Surrogate-model predictions

1. 2H-tungsten(IV) selenide (space group #194), B_W–K_W center: ML-estimated HSE06 binding energy (positive if they attract) (B_W(-1) + K_W(+1) → B_W–K_W(0)) 1.96 eV
2. cubic indium monophosphide (space group #216), As_In–P_In center: ML-estimated HSE06 binding energy (positive if they attract) (As_In(0) + P_In(+1) → As_In–P_In(+1)) 0.58 eV
3. BN (space group F-43m), Sc on B's site next to interstitial C: ML-predicted HSE06 binding energy (positive if they attract) (Sc_B(0) + C_i(-2) → Sc_B–C_i(-2)) 1.59 eV
4. germanium(IV) oxide (space group #152), Sbᵢ diffusion, α-quartz, singly negative: surrogate r2SCAN migration barrier 0.92 eV
5. zinc blende gallium monoarsenide (space group #216), B_Ga–Ti_Ga center: ML-estimated HSE06 binding energy (positive if they attract) (B_Ga(0) + Ti_Ga(+1) → B_Ga–Ti_Ga(+1)) -0.03 eV
6. cubic Sc2O3 (space group Ia-3), S on O's site next to interstitial Co: ML-HSE06 binding energy (positive if they attract) (S_O(0) + Co_i(+1) → S_O–Co_i(+1)) 0.33 eV
7. monoclinic hafnium(IV) oxide, Ti_Hf–Hᵢ center: ML-HSE06 binding energy (positive if they attract) (between neutral defects) 2.28 eV
8. ordered Hf₀.₅Zr₀.₅O₂ (space group #7), La_Zr–Kᵢ center, ordered alloy: surrogate HSE06 binding energy (positive if they attract) (La_Zr(-1) + K_i(+1) → La_Zr–K_i(0)) 0.29 eV